Surrogate-model predictions

ML-predicted HSE06 predicts that Ta on Hf's site next to interstitial Ni in monoclinic HfO2 has an equilibrium binding energy at the host's own trapped hole's level of -1.33 eV.

estimated HSE06 gives interstitial He diffusion in ZrO2 [P42/nmc] (tetragonal, charge 0) an activation energy for migration of 1.03 eV.

ML-estimated HSE06 gives the Cd_Zr-Si_Zr complex in Hf0.5Zr0.5O2 in hafnia's polar orthorhombic form, with Hf and Zr in alternate (001) planes (remark: shallow levels aren't counted) a -1/-2 transition level relative to the CBM (downward) of 4.2 eV.

surrogate HSE06 predicts that interstitial N [-1] in CdTe [F-43m] (zinc-blende) has a rate-limiting migration barrier of 1.04 eV.

ML-HSE06 gives a nearest-neighbor pair of Nb substituting for Si and Br replacing a Si atom in c-Si a neutral binding energy of 1.41 eV.

ML-estimated HSE06 gives Sn on Ge's site next to interstitial K in zinc-blende SiGe [F-43m] (an ordered alloy) a binding energy with pair and constituents neutral of 0.11 eV.

surrogate HSE06 predicts that the Al_Sn-Se_O pair in cassiterite (SnO2) has a neutral complex dissociation energy of 1.27 eV.

surrogate HSE06 gives Ti on Zn's site next to interstitial Cr in zinc-blende ZnSe [F-43m] a defect-pair binding energy for Ti_Zn(0) + Cr_i(0) → Ti_Zn–Cr_i(0) of 0.48 eV.

ML-estimated r2SCAN predicts that interstitial Te diffusion in GaP [F-43m] (zinc-blende, charge 0) has a migration barrier of 1.02 eV.

surrogate HSE06 predicts that Ge at a Zn site next to a W_In substitution in InGaZnO4 [P2/m] (an ordered alloy) (remark: shallow levels aren't counted) has a transition level above valence band (+3/+2) of 2.91 eV.

estimated HSE06 predicts that a nearest-neighbor pair of substitutional Ti on the Al sublattice and Mn substituting for Al in 2H-AlN (remark: shallow levels aren't counted) has a thermodynamic charge transition level (-1/-2) from the valence band of 5.53 eV.

ML-predicted r2SCAN predicts that the interstitial C atom in the +2 charge state in Ga2O3 [C2/m] (β-phase) has a migration barrier of 1.17 eV.

surrogate HSE06 predicts that a missing Si atom beside a Ba atom occupying a Si site in zircon-type HfSiO4 has a binding energy associated with Ba_Si(-2) + v_Si(-2) → Ba_Si–v_Si(-4) of 1.36 eV.

ML-estimated r2SCAN gives Nb atom at an interstitial site [0] in BN (zinc-blende) a kinetic barrier to long-range diffusion of 1.82 eV.

ML-estimated HSE06 predicts that the Cr interstitial in the +3 charge state in GaAs [F-43m] (zinc-blende) has an activation energy for migration of 1.3 eV.

ML-HSE06 predicts that a complex of substitutional Fe on the Ti site and one Se atom in place of a host O atom at nearest-neighbour separation in anatase TiO2 has a binding energy (attraction positive) for Fe_Ti(-1) + Se_O(0) → Fe_Ti–Se_O(-1) of 0.28 eV.

ML-estimated HSE06 predicts that the Be-on-Mo substitution with the V_S defect as its nearest neighbour in molybdenite (MoS2) [P63/mmc] has a binding energy of the pair in charge state -1 of 1.37 eV.

surrogate HSE06 predicts that a single Sn atom replacing Ga as a nearest neighbour of Al occupying one Ga site in zinc-blende GaSb has a binding energy with pair and constituents neutral of 0 eV.

ML-r2SCAN gives the Co interstitial carrying total charge +3 in SiC (3C) a hopping barrier for long-range diffusion of 3.4 eV.

estimated HSE06 gives Ga on B's site next to Re on B's site in zinc-blende BAs (remark: shallow levels aren't counted) a ε(+1/0) − E_V of 1.18 eV.

ML-predicted HSE06 predicts that the Ta_W-Zn_W complex in 2H-WS2 [P63/mmc] has a neutral binding energy of 0.34 eV.

ML-estimated HSE06 predicts that Sn in place of one Al atom beside Si in place of one Al atom in alpha-Al2O3 has an energy released by the reaction Si_Al(+1) + Sn_Al(+1) → Si_Al–Sn_Al(+2) of -0.4 eV.

ML-predicted HSE06 gives the Fe interstitial and the C_i defect on neighbouring sites in wurtzite ZnO [P63mc] a binding energy evaluated at the valence band's top of -1.84 eV.

ML-HSE06 predicts that the Cd_Ca-Ge_Ca complex in fluorite CaF2 (remark: shallow levels aren't counted) has a thermodynamic -3/-4 level above the valence band of 8.94 eV.

surrogate HSE06 gives one C atom in an interstitial position with substitutional Cl on the O site as its nearest neighbour in A-type La2O3 (remark: shallow levels aren't counted) a charge transition level (+1/-1) below the conduction band minimum of 1.88 eV.

ML-r2SCAN gives Pt migration by the vacancy mechanism in NiSi [Pnma] (orthorhombic, on Si's site, paired with a vacancy of Si) a migration energy of 1.91 eV.

surrogate HSE06 gives a Co_i interstitial beside phosphorus substituting for indium in cubic In2O3 (remark: shallow levels aren't counted) a transition level above valence band (+2/+1) of 2.13 eV.

estimated HSE06 gives the nearest-neighbour configuration of N on the O sublattice and the Li_Mg substitutional defect in B1 MgO a binding energy (positive if they attract) (Li_Mg(-1) + N_O(0) → Li_Mg–N_O(-1)) of 0.19 eV.

ML-predicted HSE06 predicts that B substituting for Si and Mo at a site normally held by Si on neighbouring sites in orthorhombic Si2N2O (remark: shallow levels aren't counted) has a transition level above valence band (+1/0) of 2.15 eV.

estimated HSE06 gives the V_La defect as a nearest neighbour of Be occupying one La site in rhombohedral LaAlO3 [R-3c] a binding energy (attraction positive) for Be_La(0) + v_La(0) → Be_La–v_La(0) of 1.31 eV.

ML-HSE06 gives chlorine on the oxygen site paired with phosphorus replacing an oxygen atom in cuprite Cu2O (remark: shallow levels aren't counted) a ε(0/-2) referenced to the valence band edge of 1.66 eV.

surrogate HSE06 gives a nearest-neighbor pair of a hydrogen interstitial and a Nb_Ge substitution in alpha-quartz GeO2 a neutral-state association energy of 2.21 eV.